Estimates, from a fitted model

# ML-estimated resistivity [μΩ cm]; ML-estimated Youngs modulus [GPa]; ML-estimated Debye temperature [kelvin]
SmNi2B2 | 49.5 190 413
PrGeRu3 | 91 160 287
LaOs4Sn12 | 119 130 258
BaIn3 | 62 54 189
SmGe2Pd2 | 41.2 110 280
NdNi2B2N | 37.1 210 467
CeIn3Cu (space group I4mm, No. 107) | 38.9 80 218
Ni3Ge4 | 28.2 160 358
SrAl4In2Au | 26.4 80 275
GdOs3B2 | 107 300 352
Pd2Fe (space group Fd-3m, No. 227) | 12.3 160 313
InGdNi | 76 90 233
Pd3Mo | 25.7 240 354
Hf6Ni7Ga16 | 74 190 334
FeNi2P2 | 92 210 436
La2PbSb5 | 133 74 200
Ni5SiTe2 | 83 90 257
B4CoSc | 39.3 410 880
La6.7Pr0.3Pd3 | 199 37 155
Ta0.9Mo0.1 | 23.3 200 268
EuPdAs | 147 90 218
Ti2Mg0.4Ru0.6C (space group P6_3/mmc, No. 194) | 73 240 524
Pd0.82W0.18 | 35.2 230 310
PtC | 57 210 319